formula & symmetry & system & functional & remark & result \\
\hline
tetragonal Ca2Rh5InSi2 & P4/mbm & (210) face & ML-r2SCAN meta-GGA & - & surface energy 1.63 J/m^2 \\
orthorhombic Pt2Ca5Ga & Pbam & - & ML-r2SCAN meta-GGA & - & enthalpy of formation -0.72 eV atom⁻¹ \\
SnZr on amorphous HfO2 & - & - & ML-r2SCAN meta-GGA & a learned potential made the glass & unrelaxed work of separation 1.64 J/m^2 \\
monoclinic Cs2Cr2O7 & C2/c & - & ML-B3LYP & - & electronic contribution to the dielectric constant 2.57 \\